Learned estimates of DFT results for materials that may not exist

Q: What does ML-r²SCAN give for Sr5MgIn2Si2O13 (P-1)?
A: The m<sub>e</sub>* is 0.4 m₀.

Q: What does ML-r²SCAN give for Cs2KLi2ReO6 (C2/m)?
A: The m<sub>e</sub>* is 1.8 m₀.